| formula | symmetry | functional | maximum phonon gap [cm-1] |
|---|---|---|---|
| hexagonal Ba3 Hf3 Mo6 N11 | P63/mmc | ML-r²SCAN | 63 |